Estimates from a network trained on simulations

With ML-r2SCAN+rVV10, we obtain for trigonal InNi₂Sb₃ in P3 an estimated band gap Eg of 0.00 eV.
With ML-r2SCAN, we obtain for orthorhombic HfAg₂CaO₄ in Pbcm an estimated band gap Eg of 2.43 eV.